Surrogate-model predictions

[ML-predicted r2SCAN+rVV10] NbAu2(10-11)/LaSeF(10-10) (remark: this method failed a lab check: work of separation): work of separation = 0.96 J/m²
[ML-predicted r2SCAN+rVV10] Ba2Bi2O5(10-1)/cubic GeTe(111): work of separation = 0.88 J/m²
[ML-predicted r2SCAN+rVV10] t-ZrO2(101)/Rb2TeCl6(111): work of separation = 0.43 J/m²
[ML-predicted r2SCAN+rVV10] P213 CoSi(100) on Fm-3m TaC(100): work of separation = 2.95 J/m²
[ML-predicted r2SCAN+rVV10] Co2FeAl(111)/hexagonal NbN(10-10): work of separation = 2.85 J/m²
[ML-predicted r2SCAN+rVV10] CaI2(0001)/cubic CdSe(111)A: work of separation = 0.17 J/m²
[ML-predicted r2SCAN+rVV10] R32 Ni3S2(10-11) on P212121 BeO2H2(001) (remark: this method failed a lab check: work of separation): work of separation = 0.38 J/m²
[ML-predicted r2SCAN+rVV10] Mo(110) on ZnF2(100) (rutile structure) (remark: this method has passed no lab check, and failed one on pairs that react): work of separation = 1.66 J/m²